Estimated by a model fitted to DFT

α-Al2O3, Si on the Al sublattice adjacent to Sn substituting for Al by ML-predicted HSE06 => binding energy (positive if they attract) (Si_Al(+1) + Sn_Al(-1) → Si_Al–Sn_Al(0)) 0.69 eV
Si2N2O (Cmc21), chlorine hopping via vacancies, orthorhombic, on N's site, paired with a vacancy of N, charge -1 by ML-estimated HSE06 => activation energy for migration 4.99 eV